Estimated by a model fitted to DFT

ML-predicted HSE06 predicts that a complex of a Si_Zr substitution and Zn at a Zr site in monoclinic ZrO2 (space group P21/c) (remark: shallow levels aren't counted) has a ε(-2/-3) referenced to the valence band edge of 5.13 eV.

estimated HSE06 predicts that a nearest-neighbor pair of an oxygen atom at an interstitial site and an iron interstitial in corundum (Al2O3) (remark: shallow levels aren't counted) has a thermodynamic charge transition level (+1/0) from the valence band of 3.51 eV.

estimated HSE06 predicts that vanadium (V, which isn't a vacancy) on Si's site next to Y on C's site in 4H-SiC (space group P63mc) (remark: shallow levels aren't counted) has an E(0/+) - E_VBM of 1.37 eV.

estimated HSE06 predicts that the F_i-Ni_i pair in orthorhombic Si2N2O (remark: shallow levels aren't counted) has a transition level above valence band (-1/-3) of 6.27 eV.

ML-predicted HSE06 predicts that a nearest-neighbor pair of a vacancy on the nitrogen site and a nitrogen vacancy in wurtzite AlN (space group P63mc) (remark: shallow levels aren't counted) has an energy of the +5/+4 transition above the valence band top of 0.03 eV.

ML-estimated HSE06 gives Ga on P's site next to N on P's site in zinc-blende InP (remark: shallow levels aren't counted) a (+1/0) level measured from the valence band maximum of 0.54 eV.

ML-predicted HSE06 gives the Te_O-Na_i pair in o-HfO2 (space group Pca21) (remark: shallow levels aren't counted) a ε(-1/-3) referenced to the valence band edge of 5.76 eV.

estimated HSE06 predicts that Au on Si's site next to Sn on Si's site in diamond cubic Si (space group Fd-3m) (remark: shallow levels aren't counted) has a ε(+1/0) referenced to the valence band edge of 0.26 eV.

ML-predicted HSE06 gives the 1NN complex of an interstitial F atom with one Y atom in place of a host Ga atom in wurtzite GaN (remark: shallow levels aren't counted) a +1/0 level relative to the VBM of 0.62 eV.

ML-estimated HSE06 predicts that the 1NN complex of one Mo atom in place of a host Ga atom with Mg at a site normally held by Ga in zinc-blende GaAs (remark: shallow levels aren't counted) has a location of ε(+1/0) above the valence band edge of 0.47 eV.

surrogate HSE06 predicts that the Zr monovacancy paired with the Fe_Zr substitutional defect at nearest-neighbour distance in HfZrO4 (space group Pc) (an ordered alloy) (remark: shallow levels aren't counted) has a transition level above valence band (0/-1) of 1.23 eV.

ML-predicted HSE06 predicts that a complex of the N_O substitutional defect and a single Ba atom replacing La at nearest-neighbour separation in A-type La2O3 (remark: shallow levels aren't counted) has a +1/-1 level, VBM-referenced of 2.21 eV.